Surrogate-model predictions for possibly hypothetical materials (not calculations).

Calculations on tetragonal Ag<sub>4</sub>Ga<sub>2</sub>Zn<sub>2</sub>Al (I4/mmm, no. 139) with ML-r²SCAN yield a predicted bandgap of 0.00 eV. With ML-r²SCAN, we obtain for triclinic AuRuS<sub>2</sub>O<sub>8</sub> (P-1, no. 2) a G-modulus of 22.2 GPa. With ML-r2SCAN+rVV10, we obtain for zinc fluoride (100) [P4<sub>2</sub>/mnm] with a cesium lead bromide (010) [Pnma] overlayer, fit 2 (remark: this method failed a lab check) an interface separation energy of 0.53 J/m2. Calculations on tungsten(110) bonded to SrO-ended strontium titanate (001) with ML-r2SCAN+rVV10 with HSE06 band edges yield an electron injection barrier of 0.05 eV. Calculations on Mn vacancy hopping in tetragonal Mn<sub>2</sub>SrAs<sub>2</sub> (I4/mmm, no. 139) (ion charge: 2, path: the easiest) with ML-r2SCAN+rVV10 on a learned potential's paths yield a diffusion barrier of 0.98 eV. Calculations on the In<sub>x</sub>Al<sub>1−x</sub>N (x = 0.1875)/Al<sub>x</sub>Ga<sub>1−x</sub>N (x = 0.8125) interface on GaN(0001) with ML-HSE06 + SOC (remark: this method failed a lab check) yield a conduction-band offset (Al<sub>0.8125</sub>Ga<sub>0.1875</sub>N minus In<sub>0.1875</sub>Al<sub>0.8125</sub>N) of 0.73 eV. With ML-r²SCAN, we obtain for amorphous silicon magnesium oxynitride (Si<sub>0.83</sub>Mg<sub>0.17</sub>O<sub>1.242</sub>N<sub>0.392</sub>) (remark: a learned potential made the glass) a formation energy of -2.39 eV/atom. Calculations on amorphous Fe<sub>0.84</sub>B<sub>0.12</sub>C<sub>0.04</sub> with ML-r²SCAN (remark: a learned potential made the glass) yield a formation energy of 0.10 eV/atom. Calculations on barium fluorobromide (001) [P4/nmm] with a titanium dioxide (100) [P4<sub>2</sub>/mnm] overlayer with ML-r2SCAN+rVV10 (remark: this method failed a lab check) yield an interface separation energy of 0.28 J/m2. With ML-r²SCAN, we obtain for cubic InCuPdTi (F-43m, no. 216) an E<sub>form</sub> of -0.38 eV/atom. Calculations on AgBe3AlTe5 (P1) with ML-r2SCAN+rVV10 yield an E<sub>form</sub> of -0.40 eV/atom. With ML-r²SCAN, we obtain for the (001) surface of Cu2Al2TeS3 (C2) (from the bulk band edges) an ionization energy of 5.37 eV. Calculations on amorphous Al<sub>0.41</sub>Si<sub>0.31</sub>Sc<sub>0.28</sub>O<sub>x</sub> with ML-r²SCAN (remark: a learned potential made the glass) yield a predicted E<sub>g</sub> (with band tails) of 4.27 eV. With ML-r2SCAN+rVV10, we obtain for the (010) surface of orthorhombic NbCs<sub>2</sub>KSe<sub>4</sub> (Cmcm, no. 63) an ionization energy of 4.23 eV. With ML-HSE, we obtain for monoclinic Tl<sub>2</sub>Na(LaO<sub>4</sub>)<sub>2</sub>·6H<sub>2</sub>O (P2<sub>1</sub>/c, no. 14) a predicted bandgap of 3.00 eV. With ML-r2SCAN+U+rVV10, we obtain for monoclinic Fe<sub>2</sub>K<sub>5</sub>Ge<sub>3</sub>O<sub>10</sub> (P2<sub>1</sub>/c, no. 14) an E<sub>form</sub> of -1.88 eV/atom.